sodium oxide(111) (Fm-3m) by ML-RPBE -> carbon adsorption energy calculated with the RPBE functional 4.23 eV
KPd3Te4(010) (Fmm2) by ML-r²SCAN -> r²SCAN adsorption energy of F 0.08 eV
TaPt4Sn(116) (I4/mmm) by an ML model of the study of adsorption in HSE06+D4 (starting from r2SCAN's structures) -> energy of adsorption of CO from the D4-corrected HSE06 hybrid functional -1.58 eV
MnAuGe(210) (Pnma) by ML-RPBE -> carbon adsorption energy calculated with the RPBE functional 3.31 eV
Ca2ZnP2(100) (Cmc21) by ML-RPBE -> ΔE_OH* (RPBE) -0.76 eV
Hf2TiPtN(104) (P4/mmm) by an ML model of the study of adsorption in HSE06+D4 (starting from r2SCAN's structures) -> energy of adsorption of NH from the D4-corrected HSE06 hybrid functional -2.36 eV
Pd5Pt2Al(010) (Pbam) by ML-RPBE -> ΔE_CH3* (RPBE) 0.78 eV
Ra2MoO5(001) (Pnma) by an ML model of the study of adsorption in HSE06+D4 (starting from r2SCAN's structures) -> hydrogen adsorption energy E_ads at the HSE06-D4 level -0.02 eV
Pd2Pt2SnAl3(110) (P4/mmm) by an ML model of the study of adsorption in HSE06+D4 (starting from r2SCAN's structures) -> energy of adsorption of CO from the D4-corrected HSE06 hybrid functional -1.01 eV
Si13Pd7C7Se2 (P42/m), (110) surface by ML-RPBE -> nitrogen adsorption energy calculated with the RPBE functional -0.01 eV
Ag4Ge3SbAu4(110) (I-43m) by ML-RPBE -> carbon adsorption energy calculated with the RPBE functional 3.92 eV
Hf3CS2(10-12) (P-3m1) by an ML model of the study of adsorption in HSE06+D4 (starting from r2SCAN's structures) -> chlorine adsorption energy E_ads at the HSE06-D4 level -2.50 eV